Predictions of a model fitted to DFT for possibly hypothetical materials (not calculations).

With ML-r2SCAN meta-GGA, we obtain for the (21-30) facet of hexagonal Pd2MgBaTe2 in P63/mmc a surface energy γ of 0.54 J/m².

Calculations on the (001) facet of tetragonal CoZrSc2 in P4/mmm with ML-r2SCAN meta-GGA yield a surface energy γ of 1.36 J/m².